Estimates from a network trained on simulations for known or invented materials.

Q: What does ML-r2SCAN give for Li₂Ca₆Cu₅Pd₆ (Pmm2)?
A: The phonon-limited resistivity at 300 K is 8.9 μΩ cm.

Q: What does ML-PBEsol with spin–orbit coupling give for NbAu₃ (P6₃/mmc)?
A: The phonon-limited resistivity at 300 K is 39.2 μΩ cm.

Q: What does ML-r2SCAN give for AlV₂Rh₃Cl (P1)?
A: The phonon-limited resistivity at 300 K is 139 μΩ cm.

Q: What does ML-r2SCAN give for SrSc₂Sn₂ (P4/mmm)?
A: The phonon-limited resistivity at 300 K is 66 μΩ cm.

Task: estimate the ML-r2SCAN result for Sn5Se6 (C2/m).
Answer: phonon-limited resistivity at 300 K 104 μΩ cm

Q: What does ML-PBEsol give for Fe₃N₂ (I4/mmm)?
A: The phonon-limited resistivity at 300 K is 56 μΩ cm.

Q: What does ML-r2SCAN give for YbUPo₄ (Imm2)?
A: The phonon-limited resistivity at 300 K is 113 μΩ cm.

Task: estimate the ML-PBEsol result for Th₅Pd₃ (P4/mmm).
Answer: phonon-limited resistivity at 300 K 42.6 μΩ cm